These calculated values have been blurred a little, so none is exact

| Formula | Space group | Case | Method | Remark | Result |
|---|---|---|---|---|---|
| wurtzite aluminium nitride | P6$_3$mc | scandium–beryllium complex ($\mathrm{Sc_{Al}}$–$\mathrm{Be_{Al}}$) | approximate DFT-HSE06 | - | association energy (neutral pair from neutral constituents, > 0 is attractive) 0.35 eV |
| zincblende indium monophosphide | - | zinc–carbon complex ($\mathrm{Zn_{In}}$–$\mathrm{C_{P}}$) | approximate DFT-HSE06 | - | association energy ($\mathrm{C_{P}}^{1-}$ + $\mathrm{Zn_{In}}^{1-}$ + h⁺ → ($\mathrm{C_{P}}$–$\mathrm{Zn_{In}}$)$^{1-}$, > 0 is attractive) -0.2 eV |
| 4H-carborundum | - | oxygen–nitrogen complex ($\mathrm{O_{i}}$–$\mathrm{N_{i}}$) | approximate DFT-HSE06 | N_i–O_i can rearrange into a lower defect; the host may rearrange around N_i–O_i(+1) | (1+/2+) charge transition level above the VBM 0.92 eV |
| ordered ferroelectric Hf$_{0.5}$Zr$_{0.5}$O$_2$ | - | $\mathrm{P_{i}}$ diffusion, +5 charge state | approximate DFT-r2SCAN | r2SCAN's barrier changed by -0.33 eV from the smaller supercell to the larger, so it may not be converged in the cell's size | migration energy barrier along the [1 0 0] direction 2.15 eV |
| monoclinic zirconium(IV) oxide | - | strontium–magnesium complex ($\mathrm{Sr_{Zr}}$–$\mathrm{Mg_{Zr}}$) | approximate DFT-HSE06 | the host may rearrange around Mg_Zr–Sr_Zr(0); the host may rearrange around Sr_Zr(0) | association energy ($\mathrm{Mg_{Zr}}^{0}$ + $\mathrm{Sr_{Zr}}^{0}$ → ($\mathrm{Mg_{Zr}}$–$\mathrm{Sr_{Zr}}$)$^{0}$, > 0 is attractive) 0.94 eV |
| monoclinic hafnium(IV) oxide | - | lutetium–carbon complex ($\mathrm{Lu_{Hf}}$–$\mathrm{C_{O}}$) | approximate DFT-HSE06 | - | (0/2+) charge transition level below the CBM 2.57 eV |
| h-boron nitride | P6$_3$/mmc | magnesium–magnesium complex ($\mathrm{Mg_{B}}$–$\mathrm{Mg_{B}}$) | approximate DFT-HSE06 | Mg_B–Mg_B(+2) can rearrange into a lower defect; the host may rearrange around Mg_B–Mg_B(+2); Mg_B–Mg_B can rearrange into a lower defect | association energy ($\mathrm{Mg_{B}}^{1+}$ + $\mathrm{Mg_{B}}^{1+}$ → ($\mathrm{Mg_{B}}$–$\mathrm{Mg_{B}}$)$^{2+}$, > 0 is attractive) 1.83 eV |
| beta-trisilicon tetranitride | P6$_3$/m | boron–aluminum complex ($\mathrm{B_{Si}}$–$\mathrm{Al_{Si}}$) | approximate DFT-HSE06 | - | (2−/1−) charge transition level above the VBM 1.96 eV |